# Surrogate-model predictions for possibly hypothetical materials

We ran ML-r2SCAN on MoSc (P4/nmm) and found that its mean ε2 over 800–2500 nm (interband only, no Drude term) is 39.8.
When SrGe$_{2}$Te$_{3}$ (C2/c) is calculated with ML-r²SCAN+rVV10, the stiffness coefficient c$_{66}$ is 16.7 GPa.
When C$_{20}$H$_{14}$Cl$_{2}$S$_{2}$ (P-1) is calculated with ML-r²SCAN+rVV10, the energy separation between the two highest valence bands is 0.072 eV.
When MoI$_{4}$O$_{12}$ (P222$_{1}$) is calculated with ML-r²SCAN+rVV10, the magnetization M is 0.000 μB/atom.
When Sn$_{3}$Tm$_{2}$Si$_{4}$ (P2$_{1}$/c) is calculated with ML-r2SCAN, the stiffness coefficient c$_{11}$ is 118 GPa.
When MgSb2S4 (C2/m) is calculated with ML-r²SCAN+rVV10, the c-axis electron effective mass is 0.63 m_e.
We ran ML-r²SCAN+U on MoScBa$_{2}$O$_{6}$ (P2$_{1}$/c) and found that its constant-volume specific heat (Cv, 298 K) is 0.403 J/g·K.
When Bi$_{2}$SbTe$_{2}$PS$_{4}$ (C2) is calculated with ML-r²SCAN shifted to the HSE06 gap, the long-wavelength refractive-index anisotropy is 0.47.